Estimates for ideal, clean interfaces

With estimated r²SCAN+rVV10, we obtain for a tetragonal In(110)/cubic MgO(100) stack (remark: this method failed a lab check: work of separation) a work per unit area to separate the interface into two free surfaces of 0.41 J/m2. Calculations on a cubic LuPd(110)/cubic Ta(111) stack with estimated r²SCAN+rVV10 yield a work per unit area to separate the interface into two free surfaces of 3.05 J/m2. Calculations on a cubic LiI(111)/orthorhombic BaCu2Se2(101) stack with estimated r²SCAN+rVV10 yield a work per unit area to separate the interface into two free surfaces of 0.85 J/m2. With estimated r²SCAN+rVV10, we obtain for a tetragonal IrO2(101)/tetragonal BaHBr(001) stack (remark: this method failed a lab check: work of separation) a work per unit area to separate the interface into two free surfaces of 1.12 J/m2. With estimated r²SCAN+rVV10, we obtain for Pm-3m TbZn(110) on C2/m AlNbO4(001) (remark: this method failed a lab check: work of separation) a work per unit area to separate the interface into two free surfaces of 1.34 J/m2. With estimated r²SCAN+rVV10, we obtain for a cubic Pd3Sn(110)/orthorhombic CaZrO3(010) stack (remark: this method failed a lab check: work of separation) a work per unit area to separate the interface into two free surfaces of 1.37 J/m2. With estimated r²SCAN+rVV10, we obtain for a rhombohedral SbI3(01-12)/orthorhombic ZnSb(100) stack a work per unit area to separate the interface into two free surfaces of 0.5 J/m2. With estimated r²SCAN+rVV10, we obtain for P4132 Nb3Al2C(110) on P2/c ZnWO4(010) (remark: this method failed a lab check: work of separation) a work per unit area to separate the interface into two free surfaces of 1.75 J/m2. Calculations on a hexagonal Lu(0001)/hexagonal MoP(10-10) stack with estimated r²SCAN+rVV10 yield a work per unit area to separate the interface into two free surfaces of 4.21 J/m2. Calculations on a Ce(001)/ζ-Fe2N-structured Mo2C(111) stack with estimated r²SCAN+rVV10 (remark: this method has passed no lab check, and failed one on pairs that react) yield a reversible work per unit area to separate the interface into two free surfaces of 3.72 J/m2. With estimated r²SCAN+rVV10, we obtain for a rhombohedral MgCO3(10-14)/tetragonal MgF2(110) stack a work per unit area to separate the interface into two free surfaces of 0.53 J/m2. Calculations on a cubic GeTe(110)/cubic ZnTe(110) stack with estimated r²SCAN+rVV10 yield a work per unit area to separate the interface into two free surfaces of 0.64 J/m2. Calculations on Pm-3m ScAl3(111) on Cmcm LaRh(001) with estimated r²SCAN+rVV10 yield a work per unit area to separate the interface into two free surfaces of 2.28 J/m2. Calculations on a cubic HfRu(100)/monoclinic In2Si2O7(010) stack with estimated r²SCAN+rVV10 (remark: this method failed a lab check: work of separation) yield a work per unit area to separate the interface into two free surfaces of 3.34 J/m2. With estimated r²SCAN+rVV10, we obtain for Pm-3m Sr3SnO(100) on Fm-3m SrO(100) (remark: this method failed a lab check: work of separation) a work per unit area to separate the interface into two free surfaces of 1.14 J/m2. Calculations on a hexagonal Re(0001)/hexagonal Ti3AlC2(0001) stack with estimated r²SCAN+rVV10 yield a work per unit area to separate the interface into two free surfaces of 5.21 J/m2. With estimated r²SCAN+rVV10, we obtain for Pm-3m HfRu(110) on P63/mmc Zr3Al3C5(0001) a work per unit area to separate the interface into two free surfaces of 3.03 J/m2. With estimated r²SCAN+rVV10, we obtain for an orthorhombic BeSiN2(010)/rhombohedral La2GeI2(0001) stack a work per unit area to separate the interface into two free surfaces of 0.27 J/m2. Calculations on Pnnm CuSe2(010) on Pnma BaCu2S2(001) with estimated r²SCAN+rVV10 (remark: this method failed a lab check: work of separation) yield a work per unit area to separate the interface into two free surfaces of 0.78 J/m2. With estimated r²SCAN+rVV10, we obtain for Fm-3m Pt(100) on I-4 ZnAl2Se4(100) (remark: this method failed a lab check: work of separation) a work per unit area to separate the interface into two free surfaces of 2.08 J/m2. With estimated r²SCAN+rVV10, we obtain for a cubic AgBr(100)/tetragonal BiOCl(001) stack a work per unit area to separate the interface into two free surfaces of 0.44 J/m2. With estimated r²SCAN+rVV10, we obtain for a tetragonal RuO2(100)/tetragonal ZnF2(100) stack (remark: this method failed a lab check: work of separation) a work per unit area to separate the interface into two free surfaces of 2.2 J/m2. With estimated r²SCAN+rVV10, we obtain for an orthorhombic Ag2SiO3(010)/orthorhombic TlI(010) stack a work per unit area to separate the interface into two free surfaces of 1 J/m2. With estimated r²SCAN+rVV10, we obtain for an orthorhombic LaCrO3(001)/orthorhombic CaTiO3(100) stack a work per unit area to separate the interface into two free surfaces of 3 J/m2.